Estimated by a model fitted to DFT

Hf0.5Zr0.5O2 in hafnia's polar orthorhombic form, with Hf and Zr in alternate (001) planes, substitutional I on the O site and the Si_Hf substitutional defect on neighbouring sites
functional: ML-HSE06
binding energy (attraction positive) for I_O(+5) + Si_Hf(+1) + h⁺ → I_O–Si_Hf(+7): 2.18 eV

tetragonal SrTiO3, Li_Sr substitutional defect next to Fe at a site normally held by Sr
functional: estimated HSE06
neutral binding energy: 1.24 eV

monoclinic HfO2, Mn-on-Hf substitution with In on the Hf sublattice as its nearest neighbour
functional: ML-predicted HSE06
binding energy for all-neutral constituents: 0.9 eV

In0.5Ga0.5As, with In and Ga in alternate (001) planes (the real alloy is mostly random), interstitial O beside a missing As atom
functional: ML-predicted HSE06
pair binding energy for a Fermi level at the valence band's top: 1.26 eV